triclinic Cu1 O14 Sc2 Ti5 (space group P$\bar{1}$), pair of Ti_Sc and Sc_Ti antisite defects, charge: 0 | ML-r2SCAN | formation energy of a close antisite pair: -0.08 eV
RbMn6O12 (space group P-1), (010) surface | ML-r2SCAN | ionisation energy: 4.45 eV